Se-As-Si-Ge glass (35 at.% As, 17 at.% Si and 8 at.% Ge, balance Se) was studied in ML-r2SCAN+D3 (remark: a learned potential made the glass), where its energy of formation per atom equals -0.13 eV atom⁻¹.
Within ML-DFT (r2SCAN), amorphous Al47Si37Y16 oxynitride with 17% N (remark: a learned potential made the glass) is found to have an energy of formation per atom of -2.80 eV atom⁻¹.
Te-Ge-Si-Se glass (27 at.% Ge, 18 at.% Si and 17 at.% Se, balance Te) was studied in ML-r2SCAN+D3 (remark: a learned potential made the glass), where its energy of formation per atom equals -0.02 eV atom⁻¹.
Within ML-r2SCAN+D3, amorphous As41Sb6Ge53 (remark: a learned potential made the glass) is found to have an energy of formation per atom of -0.04 eV atom⁻¹.
Se-Sb-S-Ge glass (15 at.% Sb, 15 at.% S and 6 at.% Ge, balance Se) was studied in ML-r2SCAN+D3 (remark: a learned potential made the glass), where its energy of formation per atom equals -0.04 eV atom⁻¹.
Within ML-r2SCAN+D3, amorphous As11Ge13Si13Te63 (remark: a learned potential made the glass) is found to have an energy of formation per atom of 0.06 eV atom⁻¹.
amorphous Si16As20Te64 was studied in ML-r2SCAN+D3 (remark: a learned potential made the glass), where its energy of formation per atom equals 0.07 eV atom⁻¹.
amorphous Ge11Se89 was studied in ML-r2SCAN+D3 (remark: a learned potential made the glass), where its energy of formation per atom equals 0.00 eV atom⁻¹.
Within ML-DFT (r2SCAN), amorphous Y59As26Ta15 oxide (remark: a learned potential made the glass) is found to have an energy of formation per atom of -3.16 eV atom⁻¹.
Within ML-DFT (r2SCAN), tantalum silicon aluminum oxide glass (Si/(Ta+Si+Al) = 0.28, Al/(Ta+Si+Al) = 0.22) (remark: a learned potential made the glass) is found to have an energy of formation per atom of -2.96 eV atom⁻¹.
Within ML-DFT (r2SCAN), amorphous Si41Mg40Ta11Al8 oxide (remark: a learned potential made the glass) is found to have an energy of formation per atom of -2.95 eV atom⁻¹.
silicon magnesium oxide glass (Si₀.₈₆Mg₀.₁₄O₁.₈₆) was studied in ML-DFT (r2SCAN) (remark: a learned potential made the glass), where its energy of formation per atom equals -2.90 eV atom⁻¹.